A fitted model's guesses for possibly hypothetical materials:

an ML model of a learned potential gives amorphous La39Si39Mg22 oxynitride with 34% N a density (d) of 4.6 g cm⁻³. an ML model of a learned potential gives amorphous As55Y34Ga11 oxide a density (d) of 4.3 g cm⁻³. an ML model of a learned potential gives amorphous Si44Al40Y16 oxide a density (d) of 2.9 g cm⁻³. an ML model of a learned potential predicts that amorphous Si67Sr19Ti14 oxide has a density (d) of 2.8 g cm⁻³. an ML model of a learned potential gives amorphous germanium-arsenic-antimony-tellurium-selenium (19 at.% Ge, 18 at.% As, 9 at.% Sb, 23 at.% Te and 31 at.% Se) a density (d) of 4.8 g cm⁻³. an ML model of a learned potential predicts that amorphous Si22.5Sc11.8Al3.8O48.9N13 has a density (d) of 2.9 g cm⁻³. an ML model of a learned potential predicts that amorphous Si20Al7.9Ta7.9O50.2N14.1 has a density (d) of 3.8 g cm⁻³. an ML model of a learned potential gives amorphous Si27.2Sr5.8Ti3.3O57.3N6.4 a density (d) of 2.8 g cm⁻³.